These notes report only estimates from a machine-learned model of what the named methods would give, not calculations or measurements. Some random noise has been added.

Evaluating the relaxed work of separation (cost per unit area of detaching the film, with the impurity on the more favourable face) for the Mo(110)/Co-ended FeSi-type CoSi(111) interface after the addition of F at 6.0 atoms per nm² (remark: not checked against measurements) with ML-r2SCAN gives 1.37 J/m2.
This section concerns Rh(111) bonded to Pt-ended PtCoO2(0001) (delafossite structure) with Cl impurities at 4.2e14 cm⁻² in between (remark: not checked against measurements), whose interfacial work of separation (both surfaces relaxed, impurity retained by the one that binds it more strongly) in ML-r2SCAN is 1.9 J/m2.
As for the Au(111)-on-B-ended ReB2(0001) (rhenium diboride structure) interface carrying S at 9.8 atoms per nm² (remark: this method has passed no lab check, and failed one on pairs that react), the film-substrate work of separation (including relaxation, with the impurity remaining on the surface where it is more stable) with ML-r2SCAN+rVV10 comes out at 1.0 J/m².
The ML-r2SCAN+rVV10 prediction for the relaxed separation work of Ni(001) on lithium niobate-type LiTaO3(11-20) with 7.4 S atoms per square nanometre where the two meet (remark: this method failed a lab check: a work of adhesion's change between two substrates) is about 0.2 J/m².
If you need the relaxed work of separation (impurity left on the energetically preferred surface) for the Ag(001)/SiO2(0001) (quartz structure) boundary decorated with Cl at a dose of 9.7e14 cm^-2 (remark: this method failed a lab check: a work of adhesion's change between two substrates), ML-r2SCAN+rVV10 gives 0.2 J/m2.
ML-r2SCAN+rVV10 separation energy per unit area (after relaxation, impurity kept on the side that minimizes the energy) for a film of Rh(001) on polar orthorhombic hafnia-type HfO2(100) with 1/2 ML of Mg at the interface (remark: this method failed a lab check: a work of adhesion's change between two substrates): 1.77 J/m².
Note on X2 oxyorthosilicate-type Y2SiO5(-111) coated with Au(001), with H at a coverage of 3/4 ML at the boundary (remark: this method failed a lab check: a work of adhesion's change between two substrates): interfacial work of separation (both surfaces relaxed, impurity retained by the one that binds it more strongly) with ML-r2SCAN+rVV10 is 1.1 J/m².
Method: ML-r2SCAN+rVV10; property: separation energy per unit area (after relaxation, impurity kept on the side that minimizes the energy); structure: the TiN(001)/rock salt-type TaN(110) junction incorporating a sheet density of 1.4e15 C atoms per cm² (remark: this method has passed no lab check, and failed one on pairs that react); value: 2.1 J/m².
We report the ML-r2SCAN film-substrate work of separation (including relaxation, with the impurity remaining on the surface where it is more stable) for Pd(001) bonded to β-silicon nitride-type Si3N4(0001) with 1/3 ML of Ti in between (remark: not checked against measurements) as 2.2 J/m².
We consider the Au(111)-on-Pd-ended delafossite-type PdCoO2(0001) interface carrying S at a coverage of 0.43 ML (remark: this method has passed no lab check, and failed one on pairs that react), for which the ML-r2SCAN+rVV10 work of adhesion (energy per area to part the interface into relaxed surfaces, leaving the impurity where the energy is lower) is about 0.6 J/m².
ML-r2SCAN+rVV10 puts the interfacial work of separation for the AgMg(110)/CoSi2(111) (fluorite structure) boundary decorated with 13.1 atoms/nm² of O (remark: this method has passed no lab check, and failed one on pairs that react) at about 3.49 J/m².
Result for an overlayer of CuZn(110) on Sr2TiO4(001) (K2NiF4 structure) with 1.2e15 atoms/cm² of O at the buried interface (remark: this method failed a lab check: a work of adhesion's change between two substrates), ML-r2SCAN+rVV10 level, interfacial work of separation: 1.0 J/m2.
We report the ML-r2SCAN+rVV10 interfacial work of separation (both surfaces relaxed, impurity retained by the one that binds it more strongly) for Pd(111) on tetragonal zirconia-type ZrO2(001) with an amount of O equivalent to 0.67 ML trapped beneath the film (remark: this method failed a lab check: a work of adhesion's change between two substrates) as 1.0 J/m².
The ML-r2SCAN prediction for the relaxed film-substrate work of separation of In(101) in contact with TiSi-ended Ti5Si3(10-11) (Mn5Si3 structure) across an interface containing S at 0.58 monolayer coverage (remark: not checked against measurements) is 0.4 J/m².
Q: What is the ML-r2SCAN relaxed interfacial work of separation for the Rh(111)-on-HfO2(001) (tetragonal zirconia structure) interface carrying 3.9e14 N atoms per square centimetre (remark: not checked against measurements)? A: 0.7 J/m2.
Within ML-r2SCAN+rVV10, the relaxed interfacial work of separation for an overlayer of Sc(0001) on CrB-type VB(111) with Cl impurities at 5.7e14 cm⁻² at the buried interface (remark: this method has passed no lab check, and failed one on pairs that react) comes to about 2.2 J/m2.
